Values estimated by a neural network for real and hypothetical materials.

Calculations on InAs0.9375Sb0.0625/Al0.0625Ga0.9375Sb on InAs(110) with ML-HSE06 + SOC (remark: this method failed a lab check) yield a conduction band offset of Al₀.₀₆₂₅Ga₀.₉₃₇₅Sb with respect to InAs₀.₉₃₇₅Sb₀.₀₆₂₅ of 0.96 eV.